About these data: all values are estimated by a machine-learned model of the named method and are neither calculated nor measured. Some random noise has been added.

Question: For platinum(001) bonded to iridium oxide (110) with 13.0 Ti atoms per square nanometre in between (remark: not checked against measurements), what is the relaxed separation work in ML-predicted DFT-r2SCAN? Answer: 5.3 J/m^2.
In this work, the bulk-to-interface transfer energy (dopant energy at the best interface site minus that in the semiconductor) for Zn on a host lattice site in the interfacial region of gallium (α-gallium)/silicon(111) (remark: an idealized interface) at the ML-predicted DFT-r2SCAN level is -0.7 eV.
If ML-predicted DFT-r2SCAN is used for C at an interstitial site at the plane of contact between aluminum (fcc) and silicon(110) (remark: an idealized interface), the resulting segregation energy (dopant energy at the best interface site minus that inside the semiconductor) is -2.2 eV.
If you need the complex binding energy (> 0 is attractive) for neutral pair from neutral constituents for a Sn_Si-Ta_Ge pair in zinc-blende SiGe (atomically ordered alloy), ML-predicted DFT-HSE06 gives 0.7 eV.
Evaluating the work of adhesion (energy per area to part the interface into relaxed surfaces, leaving the impurity where the energy is lower) for tungsten(110) in contact with yttrium fluoride (001) across an interface containing a sheet density of 1.1e15 N atoms per cm² (remark: this method failed a lab check: a work of adhesion's change between two substrates) with ML-predicted r²SCAN+rVV10 gives 1.1 J/m^2.
Q: What is the ML-predicted DFT-HSE06 pairing energy (positive if bound) for neutral defects for S on O's site next to interstitial Cu in wurtzite BeO (P63mc)? A: about 0.5 eV.
With exchange and correlation described by ML-predicted DFT-HSE06, the binding energy (positive if they attract) (between neutral defects) for the Sr–Ni complex (SrSi–NiSi) in zircon (ZrSiO<sub>4</sub>) is about 0.5 eV.
We consider Ge on Al's site next to interstitial Ru in theta-Al2O3 (C2/m), for which the ML-predicted DFT-HSE06 pair binding energy (positive means attraction) for neutral defects is about 1.0 eV.
Entry for the Zn-Cl pair (Znᵢ–Cl_O) in ZnO (zinc oxide): ML-predicted DFT-HSE06 pair binding energy (neutral defects, isolated defects minus complex) = -0.5 eV.
